Estimated by a model fitted to DFT

Compound; Space group; System; Theory; Remark; Result
zinc-blende SiGe; -; Be on Ge's site next to interstitial O, an ordered alloy; estimated HSE06; shallow levels aren't counted; location of ε(0/-2) above the valence band edge 0.05 eV
zinc-blende ZnTe; -; Pt interstitial, q = 0; ML-HSE06; -; migration energy 0.65 eV
alpha-quartz GeO2; P3121; first-neighbour pair formed by a single P atom replacing Ge and one Lu atom in place of a host Ge atom; ML-predicted HSE06; shallow levels aren't counted; ε(+2/+1) above the valence band maximum 0.41 eV
alpha-Al2O3; R-3c; Nb substituting for Al in the first coordination shell of the Sn_Al substitutional defect; estimated HSE06; -; binding energy (positive if they attract) (Nb_Al(0) + Sn_Al(-1) → Nb_Al–Sn_Al(-1)) 0.78 eV
HfO2; -; Bi_int(+1), polar orthorhombic; ML-r2SCAN; -; hopping barrier for long-range diffusion 1.54 eV
InP; F-43m; molybdenum migration by the interstitial mechanism, zinc-blende, charge +2; surrogate HSE06; -; activation energy for migration 1.26 eV
wurtzite ZnO; -; Mn_Zn-N_O complex; ML-HSE06; shallow levels aren't counted; +2/+1 level, VBM-referenced 0.47 eV
C; Fd-3m; complex of indium at a carbon site and a F_i interstitial; ML-HSE06; -; pair binding energy (In_C(0) + F_i(-1) → In_C–F_i(-1)) 1.22 eV